Estimates, from a fitted model

Columns: ML-estimated c-axis length [ångströms]; ML-estimated compression modulus [GPa]; ML-estimated volume per atom [Å³/atom]
Ba₁₇Hf₄O₅₇Sc₁₆Zn₈ (I4/m): 9.47, 125, 14.11
CoSbMo (P-62m): 5.76, 157, 16.43
EuIrP (I4₁md): 9.05, 114, 20.1
C₄N₄NaTl (I4₁/a): 12.91, 11.0, 19.66
Sr-Au-Al compound Sr₂Au₄.₅Al₄.₅ (R3̄c): 11.24, 82, 20.8
GeNa₂SrTe₄ (R3c): 8.69, 21.7, 32.0
potassium iron cobalt arsenide KFe₁.₉₂Co₀.₀₈As₂ (I4/mmm): 14.61, 41.6, 20.3
Al₀.₀₆₈₈As₀.₂₆In₁.₆₅₁₂S₃ (P3̄m1): 11.70, 41.6, 23.3